Estimates, from a fitted model

# ML-estimated volume per atom [Å³]; ML-estimated formation energy [eV/atom]; ML-estimated room-temperature thermal conductivity [W/(m K)]
Co2 Li3 O6 Y1 = 9.14 -2.20 3.41
H0.94Zr0.28Ni0.72O2 = 8.60 -1.69 3.72
Mg1 Na1 O1 = 14.73 -1.82 24.7
O7 Te2 Tl2 (P2_1/c, no. 14) = 15.94 -1.06 1.79
Dy3O3Ga2Si = 16.68 -2.35 11.2
Lu1 O3 Zn1 = 12.34 -2.79 7.5
Cd1 Eu1 O6 S2 = 14.09 -1.99 2.76
Eu1 Ge2 N2 (P-3m1, no. 164) = 16.15 -0.60 5.9
Ag2 As2 H2 O8 Se1 Zr1 = 13.66 -1.47 0.71
Ga1 Nb5 Sb2 = 18.25 -0.42 12.5
Co2P2O5 = 12.12 -1.88 3.38
Cd2 Cs2 O12 W3 = 17.91 -2.11 1.16
C6 Cl5 Mo2 O4 Se4 = 21.7 -0.53 1.89
RbY2Ag3S5 = 23.1 -1.38 0.81
Br1 F3 P1 Rb1 (P-1, no. 2) = 22.8 -2.35 0.80
Cs1 O4 Rb2 V1 = 21.2 -2.34 0.85
La3W3O11 = 13.24 -2.93 3.09
Hg1 Rb2 Se4 Sn1 (I-42m, no. 121) = 30.3 -0.83 0.56
As1 Cl2 F3 = 21.3 -1.50 1.44
C3 Er2 Ga3 Gd4 = 20.7 -0.60 5.1
Ag0.2Pb0.8Se = 27.3 -0.41 0.58
Al5Re24 = 14.49 -0.14 20.9
Er1 Na1 Ni1 O6 S1 = 11.64 -2.32 2.62
Er1 Pd1 Sb1 = 22.6 -1.19 2.68